I4/mcm BaTe2(112) on Pm-3m KMgF3(100); ML-r2SCAN+rVV10 (remark: this method failed a lab check); ideal work of separation 0.56 J/m²
TlNiAsO₄ [No. 148], (0001) face; ML-r2SCAN+U; E_vac − E_VBM 5.73 eV
Cu₃Re₂O₁₀ [No. 166], (01-18) face; ML-r2SCAN+U+rVV10; surface energy 0.36 J/m²
scandium trialuminide (100) [Pm-3m] deposited on MgAs₄(100) [P4₁2₁2]; ML-r2SCAN+rVV10 with HSE06 band edges (remark: this method failed a lab check); electron Schottky barrier 0.81 eV
Y2MgAl2 [Immm]; ML-DFT-r2SCAN; incompressibility 62 GPa
BaRuSn₄ [No. 140], (110) face; ML-DFT-r2SCAN; surface energy 0.63 J/m²
iron monosilicide [No. 71], (012) face; ML-DFT-r2SCAN; WF 4.64 eV
Cu₉GeTe₂S₅ [No. 44], (010) face; an ML model of the study of adsorption in HSE06+D4 (starting from r2SCAN+rVV10's structures); CO adsorption energy (HSE06+D4) -0.65 eV
MgAl₂Ge₂ [No. 139]; ML-DFT-r2SCAN; shear modulus 18.8 GPa
LuCoCa [No. 62], (101) face; an ML model of the study of adsorption in HSE06 (starting from r2SCAN's structures); HSE06 adsorption energy of CH₃ 0.03 eV
bilayer LaOI; ML-r2SCAN+rVV10 (remark: this method failed a lab check); W_sep 0.257 J/m²
nickel monoaluminide (110)/zinc gallate (001); ML-r2SCAN+rVV10 with HSE06 band edges; electron Schottky barrier 0.59 eV